Estimates, from a fitted model

compound | ML-estimated band gap [eV]
ZnInAlS4, 3.5
Sc2SnO4, 3.3
Bi0.27Sb1.73Se3, 1.0
CuSnO3, 2.7
VRe(SeO4)2 (P21/c, no. 14), 2.1
Cd2SeTe, 1.4
Gd3ONS2, 2.7
CoO7SV2, 2.0
Er3Tm2Ag5Te10, 1.2
Ag2TiTeO6, 2.4
NbAgSe2S7, 1.6
H9RhCl3O3, 3.7
CsAl0.13W1.87O6, 3.2
K4O3, 2.7
Ge0.96Sb0.04, 0.58
NaGaZr3Se8, 1.5
HfTl4O0.2S3.8, 1.8
CsRb4In5Te10, 1.8
Cu2Ge0.99S0.01Te3, 0.40
SrSe0.937S0.059, 3.8
PrC6N8.85O0.15 (Cmcm, no. 63), 4.2
Na2SnCl6, 4.1
Eu3In1.8Al0.2P4, 0.48
K3Sr3GaAs4, 1.2